Surrogate-model predictions

Formula, Method, Remark, W_sep [J/m2]
Fm-3m HgF2(111) on Fd-3m Lu2Sn2O7(110), ML-predicted r2SCAN+rVV10, -, 1.08
Cr2AlC (0001) (P63/mmc) with a Pd2Si (11-21) (P-62m) overlayer, ML-predicted r2SCAN+rVV10, -, 4.28
Zr5Si3 (10-10) (P63/mcm) with a Pt3Ge (112) (I4/mcm) overlayer, ML-predicted r2SCAN+rVV10, -, 4.78
In4Se3 (010) (Pnnm) with a SrNb4O6 (001) (P4/mmm) overlayer, ML-predicted r2SCAN+rVV10, this method failed a lab check: work of separation, 0.6
BaS3 (100) (P-421m) with a CaZn2As2 (0001) (P-3m1) overlayer, ML-predicted r2SCAN+rVV10, -, 0.67
Pm-3m NbRh3(100) on I41/amd YSi2(001), ML-predicted r2SCAN+rVV10, -, 5.96
Re (10-11) (P63/mmc) with a Nb4N5 (100) (I4/m) overlayer, ML-predicted r2SCAN+rVV10, -, 3.5
Dy (0001) (P63/mmc) with a PdAs2 (100) (Pa-3) overlayer, ML-predicted r2SCAN+rVV10, -, 3.11
InSb (110) (F-43m) with a Hf5Al3N (10-10) (P63/mcm) overlayer, ML-predicted r2SCAN+rVV10, this method failed a lab check: work of separation, 1.77
Fm-3m ThGe(100) on Fm-3m PbSe(110), ML-predicted r2SCAN+rVV10, this method failed a lab check: work of separation, 1.1
Rh (111) in contact with rock salt-structured NbC (001), ML-predicted r2SCAN+rVV10, "this method has passed no lab check, and failed one on pairs that react", 3.64
InGaAs2 (100) (P-4m2) [zincblende (110)] with a LaSe (100) (Fm-3m) overlayer, ML-predicted r2SCAN+rVV10, this method failed a lab check: work of separation, 1.14
CaHCl (001) (P4/nmm) with a CoPt (001) (P4/mmm) overlayer, ML-predicted r2SCAN+rVV10, this method failed a lab check: work of separation, 0.66
Mo5Si3 (100) (I4/mcm) with a TaC (100) (Fm-3m) overlayer, ML-predicted r2SCAN+rVV10, -, 3.42
Y2BiO2 (101) (I4/mmm) with an Ag (111) (Fm-3m) overlayer, ML-predicted r2SCAN+rVV10, -, 1.01
Hf2Si (001) (I4/mcm) with a MnAl (001) (P4/mmm) overlayer, ML-predicted r2SCAN+rVV10, -, 4.11
NaMgAs (101) (P4/nmm) with an InPO4 (010) (Cmcm) overlayer, ML-predicted r2SCAN+rVV10, -, 0.96
Cu2O (110) (Pn-3m) with a BaNbO3 (110) (Pm-3m) overlayer, ML-predicted r2SCAN+rVV10, this method failed a lab check: work of separation, 1.4
InGaO3 (10-12) (P63/mmc) with a Co2FeAl (111) (Fm-3m) overlayer, ML-predicted r2SCAN+rVV10, this method failed a lab check: work of separation, 2.08
Ni2Si (001) (Pnma) with a Pt (100) (Fm-3m) overlayer, ML-predicted r2SCAN+rVV10, -, 4.63
NaScO2 (0001) (R-3m) with a Hf2N2S (0001) (P-3m1) overlayer, ML-predicted r2SCAN+rVV10, -, 0.5
Rh (111) in contact with tungsten carbide-structured MoC (10−10), ML-predicted r2SCAN+rVV10, "this method has passed no lab check, and failed one on pairs that react", 5.17
Fd-3m PrMg2(110) on Pm-3m AuZn(110), ML-predicted r2SCAN+rVV10, -, 2.51
ZnSb (100) (Pbca) with a Co2MnAl (100) (Fm-3m) overlayer, ML-predicted r2SCAN+rVV10, this method failed a lab check: work of separation, 2.31